Estimates, from a fitted model

# ML-estimated melting point [K]; ML-estimated maximum zone-centre phonon frequency [meV]; ML-estimated Debye temperature [K]; ML-estimated volume per atom [Å³]
C6Br3Cl2: 544, 180, 162, 19.9
Ba3TmGa3O9: 1911, 96, 357, 15.8
K2Ho3ScCr3O16: 1561, 120, 355, 14.6
C18Se2F10: 546, 240, 212, 13.2
K2Ga2Si2Hg3Se11: 993, 56, 174, 27
Gd6InMn2: 1223, 21, 198, 27
monoclinic K2MgI4 (P2_1, monoclinic): 728, 28, 129, 41
orthorhombic EuInCdSe4 (Ama2, orthorhombic): 1206, 28, 175, 28
TmO2Sn: 1785, 73, 286, 16.4
Ce4As3: 2062, 24, 229, 27
Rb12NdTi3F27: 926, 73, 243, 18.7
FEu3Te4: 1532, 23, 178, 29
Na4Cl4Pt: 804, 35, 232, 23
La26Mg8In9: 1116, 22, 178, 33
GdBiO3: 1687, 75, 283, 15.6
KHgCl3: 574, 35, 156, 28